Surrogate-model predictions

1. zircon-type ZrSiO₄, carbon–lanthanum complex (C_O–La_Zr): ML-HSE06 (remark: shallow levels aren't counted) transition level above valence band (+1/0) 3.17 eV
2. sphalerite (ZnS), bromine–chromium complex (Br_S–Crᵢ): estimated HSE06 (remark: shallow levels aren't counted) transition level above valence band (+3/+2) 0.46 eV